{"formula": "SrZn12Hg7Te3S17", "sg": "P-43m", "case": "S on Zn's site", "xc": "ML-DD-RSH-CAM", "remark": "further charges may be stable", "E(+1/0) - E_VBM [eV]": 0.6}
{"formula": "NbC(100)/ML WSi2N4 contact", "xc": "ML-r2SCAN+rVV10", "work of separation without relaxation [J/m2]": 0.4}
{"formula": "AlAs0.625P0.375/GaP on GaAs(001)", "xc": "ML-HSE06 + SOC", "remark": "this method failed a lab check", "barrier height for electrons going from AlAs0.625P0.375 to GaP [eV]": 0.1}
{"formula": "amorphous Sm1O1.29P0.14 on monolayer MoSe2", "xc": "ML-r2SCAN with hybrid band edges", "remark": "a learned potential made the glass; this method failed a lab check; 4f levels left out", "barrier height for electrons going from MoSe2 to Sm1O1.29P0.14 [eV]": 2.8}
{"formula": "Ca4SnO6", "sg": "R-3c", "case": "Ca vacancy hopping, path: the easiest", "xc": "ML-r2SCAN on a learned potential's paths", "migration barrier [eV]": 1.2}
{"formula": "ordered Al2CSe0.5S0.5", "sg": "I-4", "case": "Nb_Al, in the growth that favours it most", "xc": "ML-r2SCAN with HSE06 band edges", "remark": "further charges may be stable", "defect formation energy E^f for a mid-gap Fermi level [eV]": 3.0}
{"formula": "Sc2GeSe4", "sg": "R-3m", "xc": "ML-r2SCANh", "optical permittivity ε_opt": 10}
{"formula": "Ba2RhZn", "sg": "R3m", "case": "(11-20) surface", "xc": "ML-r2SCAN+rVV10", "work function [eV]": 2.5}
{"formula": "Ge5Te4I", "sg": "R-3m", "xc": "ML-HSE06", "predicted E_g [eV]": 0.0}
{"formula": "RuRe2O6", "sg": "Pbcn", "case": "(310) surface", "xc": "ML-r²SCAN", "work function [eV]": 5.3}
{"formula": "C6H14Bi2I8N2O4S2", "sg": "P21", "xc": "ML-r2SCAN+rVV10", "CBM effective mass [m_0]": 3}
{"formula": "TaNb2Zn", "sg": "P4mm", "xc": "ML-r²SCAN", "formation enthalpy [eV per atom]": 0.0}
{"formula": "a-Ge15Sb15Se70", "xc": "ML-r2SCAN+rVV10", "remark": "a learned potential made the glass", "Young's modulus E [GPa]": 16}
{"formula": "MgCo6SbAs3", "sg": "P-6m2", "case": "(11-20) surface", "xc": "ML-r²SCAN", "E_surf [J/m2]": 1.3}
{"formula": "a-Ga11Ge36S53", "xc": "ML-r2SCAN+D3", "remark": "a learned potential made the glass", "formation energy E_f [eV per atom]": -0.3}
{"formula": "Rh2Si deposited on H-terminated diamond(110)", "xc": "ML-r2SCAN with HSE06 band edges", "remark": "this method failed a lab check", "electron Schottky barrier [eV]": 4.9}